ML estimates for materials that may not exist:

Formula, Space group, Method, DOS at the Fermi level [per eV per atom]
Ca3Fe2TaO9, P-3m1, ML-r²SCAN, 0.076